Q: What does ML-DFT-PBEsol give for a (10-10)-oriented surface of hexagonal Nd2Y15Re3B12 (P6mm)?
A: The specific surface energy is 1.24 J m-2.

Task: estimate the ML-DFT-r2SCAN result for a (100)-oriented surface of orthorhombic AlCrO3 (Pnma).
Answer: specific surface energy 1.83 J m-2

Q: What does ML-DFT-r2SCAN give for a (001)-oriented surface of tetragonal ZrS (I4/mmm)?
A: The specific surface energy is 0.47 J m-2.

Task: estimate the ML-r2SCAN+rVV10 result for the (130) surface of Hg2MgTe3 (Imm2).
Answer: specific surface energy 0.32 J m-2

Q: What does ML-r2SCAN+rVV10 give for a (010)-oriented surface of monoclinic Ce3Tl3SiAs2Se11 (Cm)?
A: The specific surface energy is 0.46 J m-2.

Q: What does ML-r2SCAN+rVV10 give for a (10-12)-oriented surface of trigonal Cs2SnAs2S6 (P-3m1)?
A: The specific surface energy is 0.31 J m-2.

Task: estimate the ML-DFT-r2SCAN result for a (100)-oriented surface of monoclinic Ga4SnSe7 (Pc).
Answer: specific surface energy 0.27 J m-2

Task: estimate the ML-r2SCAN+U result for a (10-1)-oriented surface of monoclinic NiMo2O7 (C2).
Answer: specific surface energy 0.43 J m-2